Calculated results with some random noise added

| formula | space group | system | theory | remark | result |
|---|---|---|---|---|---|
| rhombohedral perovskite lanthanum aluminate | - | (H_{i} + H_{i}) complex | approximate HSE06 | - | binding energy of the complex (> 0 is attractive) for (H_{i}-H_{i})^{••} from H_{i}^{•} + H_{i}^{•} 0.17 eV |
| alpha-Al2O3 | R-3c | Si on Al's site next to Zr on Al's site | approximate HSE06 | some electrons of Si_Al–Zr_Al(-4) may be the host's own; some electrons of Si_Al(-3) may be the host's own | binding energy of the complex (> 0 is attractive) for (Si_{Al}-Zr_{Al})′′′′ from Si_{Al}′′′ + Zr_{Al}′ 2.31 eV |
| monoclinic HZO (HfZrO4) | Pc, #7 | (W_{Hf} + La_{Hf}) complex, an ordered alloy | approximate HSE06 | - | binding energy of the complex (> 0 is attractive) for (La_{Hf}-W_{Hf})′′ from La_{Hf}′ + W_{Hf}′ -0.29 eV |
| monoclinic hafnium oxide | - | (V_{O} + Si_{Hf}) complex | approximate HSE06 | - | binding energy of the complex (> 0 is attractive) for neutral pair from neutral constituents 0.71 eV |
| 4H-silicon carbide | - | (F_{i} + P_{C}) complex | approximate HSE06 | - | binding energy of the complex (> 0 is attractive) for Fermi energy at the conduction band edge 1.02 eV |
| diamond cubic silicon | Fd-3m, #227 | (V_{Si} + Zn_{Si}) complex | approximate HSE06 | - | binding energy of the complex (> 0 is attractive) for (Zn_{Si}-V_{Si})′ from Zn_{Si}′ + V_{Si}^{×} 1.77 eV |
| hexagonal gallium nitride | - | (Be_{Ga} + Al_{Ga}) complex | approximate HSE06 | - | binding energy of the complex (> 0 is attractive) for neutral pair from neutral constituents 0.23 eV |
| rutile tin dioxide | - | (Zn_{Sn} + N_{O}) complex | approximate HSE06 | N_O(+4) may not be converged; the host may rearrange around N_O(+4) | binding energy of the complex (> 0 is attractive) for (N_{O}-Zn_{Sn})^{•••} from N_{O}^{••••} + Zn_{Sn}′ 6.29 eV |